Task: estimate the ML-r2SCAN+rVV10 and HSE06 result for Cs15GaCo7Te2S14 in P-3m1.
Answer: birefringence 0.113

Q: What does ML-r2SCANh, of the electrons alone, at long wavelengths give for monoclinic Rb4LiTa5O15 in Pm?
A: The birefringence is 0.078.

Task: estimate the ML-r2SCAN meta-GGA result for Ra(BrO3)2 in Cc.
Answer: birefringence 0.084

Q: What does ML-HSE06 hybrid DFT give for rhombohedral KErS2 in R-3m?
A: The birefringence is 0.219.

Task: estimate the ML-r2SCANh, of the electrons alone, at long wavelengths result for hexagonal KNbO2 in P6_3/mmc.
Answer: birefringence 1.270

Task: estimate the ML-HSE06 hybrid DFT result for Sc4Bi2Te3S6 in P1.
Answer: birefringence 0.442

Task: estimate the ML-HSE06 hybrid DFT result for orthorhombic Gd2HfO5 in Cmcm.
Answer: birefringence 0.042

Task: estimate the ML-r2SCANh, of the electrons alone, at long wavelengths result for triclinic Fr2MgZn7P6 in P-1.
Answer: birefringence 0.198

Task: estimate the ML-r2SCAN, of the electrons alone, at long wavelengths result for cubic CsBiTe2 in Fd-3m.
Answer: birefringence 0.036

Q: What does ML-r2SCAN+U+rVV10 and HSE06 give for monoclinic Rb3VBr6 in P2_1/c?
A: The birefringence is 0.014.

Q: What does ML-r2SCAN+U and HSE06 give for monoclinic Ni2TiSi2O8 in P2_1?
A: The birefringence is 0.064.

Task: estimate the ML-HSE06 hybrid DFT result for rhombohedral Na4SbNb3O12 in R3.
Answer: birefringence 0.051

Task: estimate the ML-r2SCAN, of the electrons alone, at long wavelengths result for tetragonal NaBiSe2 in I4_1/amd.
Answer: birefringence 1.370

Task: estimate the ML-HSE06 hybrid DFT result for monoclinic Mg2As3O8 in C2/m.
Answer: birefringence 0.321

Task: estimate the ML-r2SCAN and r2SCAN+rVV10 result for orthorhombic Sr3Sb2Se2S4 in P2_12_12_1.
Answer: birefringence 0.215

Q: What does ML-r2SCAN+U and HSE06 give for triclinic CoMnNb2O7 in P1?
A: The birefringence is 0.152.